Provenance: each value below was estimated by a machine-learned model emulating the named method, and none was calculated or measured. Some random noise has been added.

Going by estimated r2SCAN, the work of separation (relaxed separated slabs minus the joined interface, per unit area, with the impurity on its preferred side) for the Y(0001)-on-MoB(112) (α-MoB structure) interface carrying Al at a coverage of 0.80 ML (remark: not checked against measurements) should be 3.1 J/m².
What does estimated r2SCAN give for the relaxed separation work of an overlayer of Ta(110) on B-type pentoxide-type Nb2O5(111) with N at a dose of 6.9e14 cm^-2 at the buried interface (remark: not checked against measurements)? 1.4 J/m².
The estimated r2SCAN+rVV10 result for the relaxed work of separation (cost per unit area of detaching the film, with the impurity on the more favourable face) of Sb(0001) deposited over 11.7 N atoms per square nanometre on TiSi2(001) (C54 structure) (remark: this method has passed no lab check, and failed one on pairs that react) is 0.6 J/m².
For the Ga(010)/NiSi2(110) (fluorite structure) interface after the addition of 1.1e15 C atoms per square centimetre (remark: not checked against measurements), we find the estimated r2SCAN relaxed work of separation to be 1.0 J/m2.
Applied to a layer of Co(0001) on a substrate of fluorite-type ThO2(111) with 4.2 atoms of B per square nanometre sandwiched between them (remark: not checked against measurements), estimated r2SCAN gives the relaxed separation energy per unit area as about 1.8 J/m².
Our estimated r2SCAN+rVV10 estimate of the work of adhesion (energy per area to part the interface into relaxed surfaces, leaving the impurity where the energy is lower) for an interface holding O at 3.9 atoms per nm² between Co(0001) and fluorite-type CeO2(111) (remark: this method failed a lab check: a work of adhesion's change between two substrates) is about 1.08 J/m².
The estimated r2SCAN+rVV10 functional places the work of separation (relaxed, with the impurity staying on whichever surface gives the lower energy) for the interface between Nb(110) and Pb-ended PbTiO3(100) (tetragonal perovskite structure) containing 3.1e14 S atoms per square centimetre (remark: this method failed a lab check: a work of adhesion's change between two substrates) at about 0.60 J/m2.
If estimated r2SCAN+rVV10 is used for the Cu(111)/orthorhombic perovskite-type NaTaO3(010) junction incorporating 1/2 ML of F (remark: this method failed a lab check: a work of adhesion's change between two substrates), the resulting impurity-modified work of separation is 1.0 J/m².
This section concerns Al(001) on Mo2C(110) (ζ-Fe2N structure) with 10.0 atoms of N per square nanometre trapped beneath the film (remark: not checked against measurements), whose impurity-modified work of separation in estimated r2SCAN is 2.5 J/m².
We consider Ni(111) on rutile-type RuO2(100) with Cl at a dose of 7.2e14 cm^-2 where the two meet (remark: not checked against measurements), for which the estimated r2SCAN interfacial work of separation is 0.05 J/m2.
In the estimated r2SCAN description of Mg(0001) bonded to V-ended A15-type V3Si(001) with P at 1 monolayer coverage in between (remark: not checked against measurements), the work of separation (relaxed separated slabs minus the joined interface, per unit area, with the impurity on its preferred side) is 1.5 J/m2.
Note that the estimated r2SCAN work of adhesion (energy per area to part the interface into relaxed surfaces, leaving the impurity where the energy is lower) for the Sc(0001)/TaN-ended Ta2N(11-21) (ε-Fe2N structure) boundary decorated with 5.9 atoms/nm² of F (remark: not checked against measurements) is 2.6 J/m2.
Based on estimated r2SCAN, the relaxed work of separation (impurity left on the energetically preferred surface) for Al(001) in contact with polar orthorhombic hafnia-type ZrO2(100) across an interface containing S at 0.62 monolayer coverage (remark: not checked against measurements) is estimated at 0.67 J/m2.
For Ta2C(0001) (anti-CdI2 structure) coated with In(101), with an amount of Zr equivalent to 1.12 ML at the boundary (remark: not checked against measurements), the estimated r2SCAN relaxed work of separation (impurity left on the energetically preferred surface) is 2.2 J/m2.
Result for PdSi(111) (MnP structure) covered first with 1.4e15 Cl atoms per square centimetre and then with Au(111) (remark: this method has passed no lab check, and failed one on pairs that react), estimated r2SCAN+rVV10 level, relaxed separation work (lower of the values for leaving the impurity on the film or on the substrate): about 1.69 J/m².
If estimated r2SCAN is used for the Au(001)/rutile-type IrO2(110) stack with 5.0e14 atoms/cm² of F between the layers (remark: not checked against measurements), the resulting relaxed separation work is 0.90 J/m2.
Entry for the Au(111)/fluorite-type CeO2(110) stack with H at 7.2 atoms per nm² between the layers (remark: this method failed a lab check: a work of adhesion's change between two substrates): estimated r2SCAN+rVV10 film-substrate work of separation (including relaxation, with the impurity remaining on the surface where it is more stable) = 1.04 J/m2.
